Crystal & Space group & Case & Theory & Defect's deepest level, from the nearer band edge [eV] \\
\hline
Cu1 Ga1 Te4 Zn2 & P222$_{1}$ & H interstitial (H$_{i}$) & ML-r2SCAN, against HSE06's band edges & 0.70 \\
Al2 S1 Se2 & Cc & Ru atom occupying an Al lattice site (RuAl) & ML-r2SCAN+rVV10, against HSE06's band edges & 1.30 \\
LiSiHgSe2 & P63/mmc & Na on Li's site & ML-r2SCAN+rVV10, against HSE06's band edges & 0.248 \\
BaY2PdO5 & P4/mbm & Nb on Y's site & ML-r2SCAN+rVV10, against HSE06's band edges & 1.64 \\